A fitted model's guesses for possibly hypothetical materials.

ML-r2SCAN+D3 predicts that arsenic-antimony-selenium-sulfur glass (14 at.% As, 27 at.% Sb, 13 at.% Se and 46 at.% S) (remark: a learned potential made the glass) has an estimated gap without tail states of 1.74 eV. ML-r2SCAN with HSE06's shift gives B₁₉.₆Al₁₂Ga₈.₄O₆₀ glass (remark: a learned potential made the glass; this method failed a lab check) an estimated Tauc gap of 5.52 eV. ML-RPBE gives the (001) surface of YLuGe2 (Amm2) an adsorption energy of H by RPBE of -0.28 eV. ML-r2SCAN+rVV10 predicts that monolayer WSi₂N₄ contacted by NiAl (110) has a unrelaxed work of separation of 0.34 J/m². ML-r2SCAN+rVV10 predicts that the point defect V_Zn[0] in orthorhombic ordered Hg₀.₅Cd₀.₂₅Zn₀.₂₅S (Pmn2₁) (Zn-rich) has a defect formation energy of 3.77 eV. ML-DFT-r2SCAN predicts that rhombohedral InAg₂PdPt₄ (R3̄m) has a bulk modulus of 187 GPa. ML-r2SCAN with hybrid band edges predicts that amorphous Zn0.8Ta0.2O1.11N0.12 on 4H-SiC (remark: a learned potential made the glass; this method failed a lab check) has an electron barrier of -1.07 eV. ML-DFT-r2SCAN predicts that rhombohedral InRh₄Ti₃ (R3̄m) has an estimated band gap of 0.00 eV.